Read every value below as a machine-learned estimate of what the stated method would give, not as a calculation or measurement. Some random noise has been added.

If you need the impurity-modified work of separation for a layer of V(110) on a substrate of K-terminated KMgF3(001) (cubic perovskite type) with 0.19 ML of sulfur sandwiched between them (remark: not checked against measurements), ML-r²SCAN gives 0.1 J/m^2.
ML-r²SCAN segregation energy per dopant atom for NiGe on Si(001) with one palladium atom in an interstitial position at the interface (remark: an idealized interface): -1.54 eV.
As for a Si–Cl defect pair (SiCa–ClF) in cubic CaF₂, the binding energy of the complex for neutral pair from neutral constituents (energy released on pairing) with ML-HSE06 comes out at 0.8 eV.
Note on a defect pair of Al replacing Ti and an O interstitial in anatase TiO2 (I41/amd): pairing energy for neutral pair from neutral constituents (positive means attraction) with ML-HSE06 is about 0.33 eV.
For a system consisting of the Tl(0001)/PtSi(011) (MnP type) stack with boron at 0.55 monolayer coverage between the layers (remark: this method has passed no lab check, and failed one on pairs that react), the ML-r²SCAN+rVV10 work of adhesion (energy per area to part the interface into relaxed surfaces, leaving the impurity where the energy is lower) is 1.2 J/m^2.
System: interstitial palladium in the interfacial region of amorphous In0.8Nb0.2O1.7/Si(001) (remark: an idealized interface; a learned potential made the glass); functional: ML-r²SCAN; segregation energy per dopant atom: -1.70 eV.
We report the ML-r²SCAN+rVV10 interfacial work of separation for the W(110)/LaScO3(100) (orthorhombic perovskite type) stack with 4.4e14 nitrogen atoms per square centimetre between the layers (remark: this method failed a lab check: a work of adhesion's change between two substrates) as 1.8 J/m^2.
As for an interstitial cobalt atom in the interfacial region of LaSi2/SiGe(110) (remark: an idealized interface), the segregation energy (negative when the best interface site is more stable than a site inside the semiconductor) with ML-r²SCAN comes out at about -2.2 eV.
Going by ML-HSE06, the association energy (neutral pair from neutral constituents, positive if bound) for a tungsten–arsenic defect pair (W$_\text{Ge}$–As$_\text{Ge}$) in zinc-blende Si$_{0.5}$Ge$_{0.5}$ (alloy in an ordered configuration) should be about 1.6 eV.
Entry for an interstitial aluminum atom attached to a vacant site bordered by two As in substitutional positions in diamond cubic Si (Fd-3m): ML-HSE06 sequential binding energy (energy with which the preformed neutral cluster holds one further neutral interstitial) = about 5.2 eV.
Method: ML-HSE06; property: interstitial trapping energy (energy before capture minus energy after, neutral charge states throughout); structure: the defect in Ge made by adding a single copper interstitial to a vacancy with four Al on neighbouring lattice sites; value: about 2.01 eV.
Result for Ga-terminated Ti2GaC(0001) (211 MAX type) coated with Pt(111), with aluminum at 8.8 atoms per nm² at the boundary (remark: this method has passed no lab check, and failed one on pairs that react), ML-r²SCAN+rVV10 level, work of separation: 2.95 J/m^2.
Property: E_bind (neutral defects, positive means attraction); system: Pd on Ti's site next to interstitial S in rutile TiO2 (P42/mnm); ML-HSE06 value: 2.1 eV.
For the interface between Ta(110) and ZrO2(001) (tetragonal zirconia structure) containing 0.60 ML of oxygen (remark: this method failed a lab check: a work of adhesion's change between two substrates), the relaxed work of separation (cost per unit area of detaching the film, with the impurity on the more favourable face) expected from ML-r²SCAN+rVV10 is 1.6 J/m^2.
According to ML-r²SCAN, the dopant segregation energy for interstitial molybdenum at the plane of contact between ZrGe2 and Si(001) (remark: an idealized interface) equals about -1.6 eV.
The value we adopt for the ML-HSE06 Eb (neutral pair from neutral constituents, positive = bound) of Ru on Ca's site next to Se on F's site in CaF2 (Fm-3m) is about 5.7 eV.
In ML-HSE06, the overall binding energy associated with a vacancy decorated with four Zn on adjacent substitutional sites in Si-I (remark: all defects neutral) is 6.8 eV.
Question: For a single fluorine interstitial where Mg meets Si(110) (remark: an idealized interface), what is the interfacial dopant segregation energy in ML-r²SCAN? Answer: -3.5 eV.
